{"formula": "Sr3Ga2Co4Ag2Ge8Pt2", "sg": "Cmmm", "xc": "ML-PBEsol", "E_f [eV atom⁻¹]": -0.44}
{"formula": "orthorhombic SrLaMg4In2", "sg": "Cmcm", "xc": "ML-r2SCAN", "E_f [eV atom⁻¹]": -0.33}
{"formula": "ZnWO4", "sg": "P212121", "xc": "ML-HSE06", "E_f [eV atom⁻¹]": -1.94}
{"formula": "tetragonal Ca5Rh3", "sg": "P4/ncc", "xc": "ML-r2SCAN", "E_f [eV atom⁻¹]": -0.32}